V5ReN3 [Cm] | ML-r2SCAN, quasi-harmonic to first order | r²SCAN orientation-averaged coefficient of linear thermal expansion at room temperature 6 ppm/°C
cubic MgAg (110)/tetragonal cadmium tin arsenide (110) | ML-r2SCAN+rVV10 with HSE06 band edges (remark: this method failed a lab check) | electron barrier height -0.4 eV